According to ML-r2SCAN meta-GGA, Ag2UF8 (space group I4/mmm) has a hole mass (in the ab plane) of 6.6 m_e.
At the ML-r2SCAN meta-GGA level, trigonal PdLiIO₆ (space group #149) shows a hole mass (in the ab plane) of 4.1 m_e.
At the ML-r2SCAN meta-GGA level, hexagonal ordered SmMg₃In₁.₅Ga₀.₅P₅ (space group #194) shows a hole mass (in the ab plane) of 0.45 m_e.
According to ML-r2SCAN meta-GGA, tetragonal HfTh₃O₈ (space group #121) has a hole mass (in the ab plane) of 2.25 m_e.